Estimated by a model fitted to DFT

zinc-blende GaAs (F4̄3m), Cd_{Ga}-V_{Ga} complex / ML-HSE06 / binding energy (positive means attraction) for neutral defects 0.84 eV
m-ZrO₂, In_{Zr}-Nb_{Zr} complex / ML-HSE06 / binding energy (positive means attraction) for neutral defects 3.5 eV